1. NbBO4 (space group I41/amd), (001) surface, from the bulk band edges: ML-HSE06 conduction band minimum below the vacuum level 4.43 eV
2. monoclinic Cu1 Fe1 O2(100) (space group C2/m, monoclinic), from the bulk band edges: ML-HSE06 conduction band minimum below the vacuum level 3.87 eV
3. tetragonal ordered Hg0.2Cd0.8S(100) (space group I-4m2, tetragonal), from the bulk band edges: ML-HSE06 conduction band minimum below the vacuum level 4.82 eV
4. triclinic O6 Sb2 Te1(100) (space group P-1, triclinic), from the bulk band edges: ML-r²SCAN conduction band minimum below the vacuum level 3.09 eV
5. monoclinic P2 S7 Zn2(001) (space group C2, monoclinic), from the bulk band edges: ML-HSE06 conduction band minimum below the vacuum level 3.58 eV
6. cubic ordered Ga0.25Al0.75As(110) (space group P-43m, cubic), from the bulk band edges: ML-r²SCAN conduction band minimum below the vacuum level 3.87 eV
7. triclinic O7 P2 Zn2(001) (space group P-1, triclinic), from the bulk band edges: ML-r²SCAN conduction band minimum below the vacuum level 3.83 eV
8. LaCuO2 (space group C2/m), (010) surface, from the bulk band edges: ML-HSE06 conduction band minimum below the vacuum level 1.03 eV